Output of a DFT surrogate for materials that may not exist.

According to ML-r2SCAN, AuAlGeO4 (space group R3c) has an ε_inf of 3.0. According to ML-r2SCAN and HSE06, Ca2SiVO6 (space group P21/c) has an ε_inf of 4.4. At the ML-HSE06 level, strontium indium gallium bromide (SrInGaBr6) (space group P-31c) shows an ε_inf of 3.6. According to ML-r2SCAN, Mg3GaB6AsO12 (space group R3m) has an ε_inf of 3.3. At the ML-r2SCAN and r2SCAN+rVV10 level, BaLaAuTe3 (space group Cmcm) shows an ε_inf of 8. At the ML-HSE06 level, francium actinium selenide (FrAcSe2) (space group R-3m) shows an ε_inf of 4.5. At the ML-r2SCAN level, Ni7BeSi16O40 (space group P2) shows an ε_inf of 2.7. According to ML-r2SCAN, BaVHg2B3F19 (space group P-1) has a r2SCAN-calculated ε_inf of 2.4. According to ML-r2SCAN, C6H20N2S6 (space group P2/c) has a r2SCAN-calculated ε_inf of 3.1. At the ML-HSE06 level, TlCoScCl6 (space group C2) shows an ε_inf of 3.2. At the ML-HSE06 level, potassium yttrium oxide (KYO2) (space group R-3m) shows an ε_inf of 3.2. According to ML-HSE06, Mg2GeS4 (space group Pbcn) has an ε_inf of 4.8. At the ML-HSE06 level, CaCdP2O7 (space group P-1) shows an ε_inf of 2.8. According to ML-r2SCAN, barium oxide (Ba2O3) (space group R-3) has a r2SCAN-calculated ε_inf of 3.6. At the ML-r2SCAN level, C13H11N7O3 (space group P2/c) shows an ε_inf of 3.1. At the ML-r2SCAN level, magnesium beryllium sulfide (MgBeS2) (space group Cm) shows an ε_inf of 4.3.